1. glassy SiAsSe (atomic ratio Si:As:Se = 42:29:29): ML-r²SCAN+D3 (remark: a learned potential made the glass) predicted gap without tail states 1.72 eV
2. amorphous Ge29Si14S43Te14: ML-HSE (remark: a learned potential made the glass) predicted gap without tail states 2.17 eV
3. amorphous Si75Al25 oxynitride with 40% N: ML-HSE (remark: a learned potential made the glass) predicted gap with tail states 4.61 eV
4. glassy Ca<sub>3</sub>Se<sub>7</sub>: ML-HSE (remark: a learned potential made the glass) predicted gap without tail states 2.44 eV
5. glassy GeSbTeSe (atomic ratio Ge:Sb:Te:Se = 26:33:31:10): ML-HSE (remark: a learned potential made the glass) predicted gap without tail states 1.24 eV
6. amorphous Si0.28Sb0.4S0.32: ML-r²SCAN+D3 (remark: a learned potential made the glass) predicted gap without tail states 1.37 eV
7. amorphous Si82Sc18 oxynitride with 12% N: ML-r²SCAN (remark: a learned potential made the glass) predicted gap with tail states 3.64 eV
8. glassy Si–Sr–Al–La–O (28 at.% Si, 2.8 at.% Sr, 2.4 at.% Al, 1.7 at.% La and 65 at.% O): ML-HSE (remark: a learned potential made the glass) predicted gap with tail states 5.70 eV
9. amorphous Sn49Sb41Y10 oxide: ML-r²SCAN (remark: a learned potential made the glass) predicted gap with tail states 2.60 eV
10. glassy Sc–Ge–O (19.4 at.% Sc, 17.2 at.% Ge and 63.4 at.% O): ML-HSE (remark: a learned potential made the glass) predicted gap with tail states 4.92 eV
11. glassy Al–Y–Si–O (15.5 at.% Al, 11.3 at.% Y, 11 at.% Si and 62.2 at.% O): ML-r²SCAN (remark: a learned potential made the glass) predicted gap with tail states 4.49 eV
12. glassy GaGeO (atomic ratio Ga:Ge:O = 13:9:78): ML-HSE (remark: a learned potential made the glass) predicted gap without tail states 4.53 eV
13. amorphous Si72Cr28 oxynitride with 37% N: ML-HSE (remark: a learned potential made the glass) predicted gap with tail states 3.25 eV
14. glassy Al–Sr–Mg–Si–O (16 at.% Al, 11 at.% Sr, 7.6 at.% Mg, 7.6 at.% Si and 57.8 at.% O): ML-HSE (remark: a learned potential made the glass) predicted gap with tail states 5.05 eV
15. glassy AsS (atomic ratio As:S = 43:57): ML-r²SCAN+D3 (remark: a learned potential made the glass) predicted gap without tail states 2.06 eV
16. amorphous Sr65As35 oxynitride with 18% N: ML-HSE (remark: a learned potential made the glass) predicted gap with tail states 3.59 eV
17. glassy Si–Sr–La–O–N (29.7 at.% Si, 4.6 at.% Sr, 4.2 at.% La, 43.6 at.% O and 17.8 at.% N): ML-HSE (remark: a learned potential made the glass) predicted gap with tail states 4.48 eV
18. glassy SiAsTeSe (atomic ratio Si:As:Te:Se = 18:19:19:44): ML-r²SCAN+D3 (remark: a learned potential made the glass) predicted gap without tail states 1.66 eV
19. glassy GeAsSe (atomic ratio Ge:As:Se = 21:6:73): ML-r²SCAN+D3 (remark: a learned potential made the glass) predicted gap without tail states 1.78 eV
20. glassy GeSbSe (atomic ratio Ge:Sb:Se = 31:10:59): ML-r²SCAN+D3 (remark: a learned potential made the glass) predicted gap without tail states 1.60 eV
21. glassy Si–Al–Sc–O–N (24.9 at.% Si, 10.7 at.% Al, 4 at.% Sc, 38.1 at.% O and 22.4 at.% N): ML-HSE (remark: a learned potential made the glass) predicted gap with tail states 4.20 eV
22. glassy Si–Ta–Y–O–N (31.4 at.% Si, 3.2 at.% Ta, 1.1 at.% Y, 48.3 at.% O and 16.1 at.% N): ML-r²SCAN (remark: a learned potential made the glass) predicted gap with tail states 2.74 eV
23. glassy Ta–Ti–Sc–O (21.1 at.% Ta, 7.2 at.% Ti, 1.8 at.% Sc and 69.9 at.% O): ML-r²SCAN (remark: a learned potential made the glass) predicted gap with tail states 3.28 eV
24. glassy GeSiSbTeSe (atomic ratio Ge:Si:Sb:Te:Se = 36:12:11:14:27): ML-r²SCAN+D3 (remark: a learned potential made the glass) predicted gap without tail states 1.21 eV